Values estimated by a neural network for possibly hypothetical materials (not calculations).

Formula & Method & Remark & Result \\
\hline
non-crystalline Al21.3Ta9.7Mg6.4O62.6 & ML-r2SCAN meta-GGA & a learned potential made the glass & estimated gap with tail states 4.0 eV \\
crystalline BaAlN2 on an a-Al2O3 substrate, interfacial oxygen 4.5 nm⁻² & ML-r2SCAN meta-GGA & a learned potential made the glass; this method failed a lab check & effective work function 3.9 eV \\